Surrogate-model predictions

| compound | method | work of separation [J/m²] |
|---|---|---|
| zircon-type CaCrO4(110) with an orthorhombic AlGaN2(010) [wurtzite (10-10)] overlayer | ML-predicted r2SCAN+rVV10 | 0.8 |
| tetragonal V8N(100) with a cubic Sc3InN(100) overlayer | ML-predicted r2SCAN+rVV10 | 3.61 |